Compound & Symmetry & System & Functional & Remark & Result \\
\hline
CsCa₂CuP₃Se₉ & P2₁/c, monoclinic & - & ML-r²SCAN+rVV10 & - & valence-band hole effective mass 4 m0 \\
Ru₂B₃ contact on AlN(0001) & - & - & ML-r²SCAN & - & interfacial energy 1.9 J m⁻² \\
Sr₄Mn₄SeO₇ & P4̄, tetragonal & - & ML-r²SCAN+U & - & shear modulus G 38 GPa \\
boron in molybdenum at 800 K & - & - & ML-r²SCAN & - & ΔG_seg at grain boundaries -2.9 eV \\
PtIn₂ contact on InP(001) & - & - & ML-r²SCAN with HSE06 band edges & this method failed a lab check & Schottky barrier to the conduction band 0.5 eV \\
olivine-type Ca₂SiSe₄ & - & (110)-oriented surface, from the bulk band edges & ML-HSE & - & VBM depth below vacuum 6.9 eV \\
Ba2Na4CdO5 & P3221 & - & ML-r²SCAN and r²SCAN+rVV10 & - & ε_s 12 \\
amorphous Fe₀.₈₂B₀.₁Mo₀.₀₈ alloy & - & - & ML-r²SCAN & a learned potential made the glass & ΔE_f 0.1 eV atom⁻¹ \\
Ba₂CeGeO₆ & Fm3̄m, cubic & - & ML-GGA-PBEsol & - & incompressibility 153 GPa \\
Y₃ScTe₃S₃ & P2₁, monoclinic & - & ML-r²SCAN & without LO-TO splitting & highest optical phonon frequency at Γ 325 cm-1 \\
InAs/In₀.₈₁₂₅Ga₀.₁₈₇₅P₀.₆₈₇₅Sb₀.₃₁₂₅ heterojunction, (110) orientation, at the in-plane lattice constant of InAs & - & - & ML-HSE06 + spin-orbit coupling & this method failed a lab check & conduction band offset of the second layer with respect to the first layer 0.3 eV \\
AcNiC₂ & P4₁, tetragonal & neutral V(C), at the C-rich extreme & ML-r²SCAN & - & energy of formation 1.3 eV \\
amorphous Ta53Ni47 oxide & - & - & ML-r²SCAN+rVV10 & a learned potential made the glass & ΔE_f -2.6 eV atom⁻¹ \\
LaMgInTe4 & I-4 & (110) surface & ML-r²SCAN & - & E_surf 0.4 J m⁻² \\
Rb₄LiSc₂CuP₄ & C2/c, monoclinic & - & ML-r²SCAN+rVV10 & - & ΔH_f -0.8 eV atom⁻¹ \\
Rh(111) on a SnO₂(100) substrate & - & - & ML-r²SCAN+rVV10 with HSE06 band edges & - & Schottky barrier to the conduction band 0.2 eV \\
SrHf(BO₃)₂ & R3̄, rhombohedral & - & ML-r²SCAN+rVV10 & - & shear modulus G 52 GPa \\
NbNi6Mo & P4/mmm & - & ML-r²SCAN & - & incompressibility 236 GPa \\
Ca2YInO & P4/mmm & - & ML-HSE & - & estimated bandgap energy 0.0 eV \\
Ru(0001) on a Ti-terminated Ti₂SnC(0001) substrate & - & - & ML-r²SCAN+rVV10 & this method failed a lab check & work of separation 5.7 J m⁻² \\
a-ZrO₂ with a Lu₃Sn overlayer & - & - & ML-r²SCAN & a learned potential made the glass & W_sep (unrelaxed) 4.1 J m⁻² \\
a-Se₀.₆₉Te₀.₁₈Ga₀.₁₃ & - & - & ML-r²SCAN+D3 & a learned potential made the glass & formation energy E_f -0.1 eV atom⁻¹ \\
a-Hf₀.₉Ca₀.₁O₁.₉/GaN & - & - & ML-r²SCAN with hybrid band edges & a learned potential made the glass; this method failed a lab check & conduction-edge offset (insulator relative to the semiconductor) 1.9 eV \\
Ag₂Fe₂HfO₅ & P1, triclinic & - & ML-r²SCAN+U & - & estimated bandgap energy 0.4 eV \\